Approximate values from a learned model for materials that may not exist (not first-principles results).

Task: estimate the ML-r2SCAN+rVV10 with HSE06 band edges result for 1L-α-In2Se3 (octahedral In down) on a WSi2(110) electrode (remark: this method failed a lab check).
Answer: Schottky barrier height for electrons -0.48 eV

Q: What does ML-r2SCAN+rVV10 with HSE06 band edges give for 1L-MoSSe (Se side down) on an AuAl2(111) electrode (remark: this method failed a lab check)?
A: The Schottky barrier height for electrons is 0.73 eV.

Q: What does ML-r2SCAN+rVV10 with HSE06 band edges give for 1L-WSi2N4 on a Nb(110) electrode (remark: this method failed a lab check)?
A: The Schottky barrier height for electrons is 0.53 eV.

Q: What does ML-r2SCAN+rVV10 with HSE06 band edges give for monolayer MoSi2N4 on Sb(0001) (remark: this method failed a lab check)?
A: The Schottky barrier height for electrons is 0.59 eV.